Machine-learning estimates, not calculations

P-3m1 Cs2PtC2(10-10) on Pbcm CaNb2O4(010); ML-r2SCAN+rVV10; work per unit area to separate the interface into two free surfaces 1.53 J m-2
Pm-3m LiTl(100) on Fd-3m PrMg2(100); ML-r2SCAN+rVV10; work per unit area to separate the interface into two free surfaces 1.65 J m-2
tetragonal Zr9S2(001) covered by orthorhombic Nb3B4(001); ML-r2SCAN+rVV10; work per unit area to separate the interface into two free surfaces 4.2 J m-2
α-GaGeTe(0001) covered by orthorhombic nickel germanide (101); ML-r2SCAN+rVV10 (remark: this method failed a lab check: work of separation); work per unit area to separate the interface into two free surfaces 0.77 J m-2
Fe(110) on OsB2(110) (ruthenium diboride structure); ML-r2SCAN+rVV10 (remark: this method has passed no lab check, and failed one on pairs that react); reversible work per unit area to separate the interface into two free surfaces 4.54 J m-2
P63/mmc Os(10-10) on P21/c HfO2(11-1); ML-r2SCAN+rVV10 (remark: this method failed a lab check: work of separation); work per unit area to separate the interface into two free surfaces 1.72 J m-2
rhombohedral ScAlCO(01-12) covered by trigonal hafnium ditelluride (0001); ML-r2SCAN+rVV10 (remark: this method failed a lab check: work of separation); work per unit area to separate the interface into two free surfaces 0.51 J m-2
Fm-3m CoSi2(111) on Pm-3m NbRh3(100); ML-r2SCAN+rVV10; work per unit area to separate the interface into two free surfaces 4.39 J m-2
tetragonal CdZnTe2(100) [zincblende (110)] covered by hexagonal Ta2AlC(0001); ML-r2SCAN+rVV10 (remark: this method failed a lab check: work of separation); work per unit area to separate the interface into two free surfaces 2.28 J m-2
rhombohedral Ba2NF(10-14) covered by orthorhombic perovskite barium titanate (100); ML-r2SCAN+rVV10; work per unit area to separate the interface into two free surfaces 3.09 J m-2
orthorhombic Y3Ge4(001) covered by orthorhombic platinum monogermanide (001); ML-r2SCAN+rVV10; work per unit area to separate the interface into two free surfaces 2.04 J m-2
bixbyite gadolinium oxide (110) covered by C15 PrPt2(110); ML-r2SCAN+rVV10 (remark: this method failed a lab check: work of separation); work per unit area to separate the interface into two free surfaces 1.93 J m-2
orthorhombic LaOS(201) covered by tetragonal AgLaOS(001); ML-r2SCAN+rVV10; work per unit area to separate the interface into two free surfaces 0.98 J m-2
rhombohedral KTbS2(0001) covered by body-centered cubic tantalum(111); ML-r2SCAN+rVV10 (remark: this method failed a lab check: work of separation); work per unit area to separate the interface into two free surfaces 0.44 J m-2
orthorhombic Pb2OClF(010) covered by tetragonal BaNb4O6(001); ML-r2SCAN+rVV10 (remark: this method failed a lab check: work of separation); work per unit area to separate the interface into two free surfaces 0.61 J m-2
Pm-3n W(111) on R-3m La2GeI2(0001); ML-r2SCAN+rVV10 (remark: this method failed a lab check: work of separation); work per unit area to separate the interface into two free surfaces 0.79 J m-2
hexagonal Ti2AlC(0001) covered by cubic LaMg2(111); ML-r2SCAN+rVV10; work per unit area to separate the interface into two free surfaces 2.88 J m-2
cubic zinc selenide (110) covered by orthorhombic titanium monosilicide (001); ML-r2SCAN+rVV10 (remark: this method failed a lab check: work of separation); work per unit area to separate the interface into two free surfaces 0.78 J m-2
P6/mmm VB2(10-12) on Fm-3m PaN(111); ML-r2SCAN+rVV10; work per unit area to separate the interface into two free surfaces 4.02 J m-2
tetragonal copper gallium sulfide (101) covered by cubic VFeSb(110); ML-r2SCAN+rVV10; work per unit area to separate the interface into two free surfaces 1.8 J m-2
trigonal hafnium diselenide (0001) covered by rhombohedral RbTmO2(10-14); ML-r2SCAN+rVV10; work per unit area to separate the interface into two free surfaces 0.42 J m-2
hexagonal magnesium telluride (10-10) covered by ζ-Fe2N-type divanadium carbide (010); ML-r2SCAN+rVV10 (remark: this method failed a lab check: work of separation); work per unit area to separate the interface into two free surfaces 1.71 J m-2
cubic TiIr3(100) covered by cubic yttrium antimonide (100); ML-r2SCAN+rVV10; work per unit area to separate the interface into two free surfaces 3.07 J m-2
rhodium(001) on B-terminated aluminium diboride-type titanium diboride (0001); ML-r2SCAN+rVV10 (remark: this method has passed no lab check, and failed one on pairs that react); reversible work per unit area to separate the interface into two free surfaces 5.77 J m-2